Estimates, from a fitted model

Columns: ML-estimated modulus of compression [GPa]; ML-estimated thermal conductivity [W/(m K)]
NiB2H8: 19.3, 4.43
Sc1.51Hf0.3F2.49: 87, 2.33
Mn2H2SeO6: 57, 1.76
HfGa2O5: 170, 5.6
Bi6Na: 36.9, 12.0
Al5N6: 215, 113
ScC2: 125, 56
InTl3TeI3Cl: 16.7, 0.236
Ga2W2C: 167, 19.7
GaCr2As3: 88, 3.73
Mo3Sb5.3Te1.7: 111, 4.15
rhombohedral Y2AsN (R-3m): 109, 4.44
KYbPbSe2S: 33.4, 0.91
Mn3Bi2Ge3O12: 82, 1.81
BiTeF: 35.5, 1.08
monoclinic Mg0.6Co0.4H4C5N2O5 (P2_1): 17.2, 2.44